Surrogate-model predictions

| Crystal | Space group | System | Functional | Remark | Transition level below conduction band (+1/0) [eV] |
|---|---|---|---|---|---|
| bixbyite In2O3 | Ia-3 | Ca on In's site next to Cl on O's site | ML-estimated HSE06 | shallow levels aren't counted | 2.27 |